Estimated by a model fitted to DFT

At the ML-estimated r2SCAN+rVV10 level, β-W (100) on hexagonal NbSe₂ (0001) shows a work of separation of 2.28 J/m^2.
At the ML-estimated r2SCAN+rVV10 level, rhombohedral Ga₂O₃ (011̄2) on wolframite InNbO₄ (010) shows a work of separation of 2.02 J/m^2.